Properties predicted by machine learning for possibly hypothetical materials

Th5InGe4 (space group Cmcm) was studied in ML-DFT (r2SCAN), where its bulk modulus equals 88 GPa.

Within ML-DFT (r2SCAN), Sm2Al11Ga2Co22 (space group P4/m) is found to have a bulk modulus of 149 GPa.